Estimates for ideal, clean interfaces

{"compound": "hexagonal Ru (10-10)/orthorhombic Bi2GeO5 (110) stack", "method": "ML-estimated r2SCAN+rVV10", "remark": "this method failed a lab check: work of separation", "work of separation [J/m²]": 1.87}
{"compound": "hexagonal ZrB2 (10-11)/tetragonal Ta2Ni (110) stack", "method": "ML-estimated r2SCAN+rVV10", "work of separation [J/m²]": 4.95}
{"compound": "tetragonal W2B (001)/WC-type ZrTe (11-20) stack", "method": "ML-estimated r2SCAN+rVV10", "work of separation [J/m²]": 2.78}
{"compound": "P63/mmc Os(10-10) on P63/mmc Zr(10-10)", "method": "ML-estimated r2SCAN+rVV10", "work of separation [J/m²]": 5.69}
{"compound": "cubic TmAu (100)/TiSi2 (021) (Cmcm) stack", "method": "ML-estimated r2SCAN+rVV10", "work of separation [J/m²]": 3.09}
{"compound": "F-43m ZnTe(110) on P42/mnm FeGa3(001)", "method": "ML-estimated r2SCAN+rVV10", "work of separation [J/m²]": 0.97}
{"compound": "tetragonal TiAl3 (112)/hexagonal Ru (10-10) stack", "method": "ML-estimated r2SCAN+rVV10", "work of separation [J/m²]": 4.79}
{"compound": "fcc Cu (111)/tetragonal CuGaS2 (110) stack", "method": "ML-estimated r2SCAN+rVV10", "remark": "this method failed a lab check: work of separation", "work of separation [J/m²]": 1.38}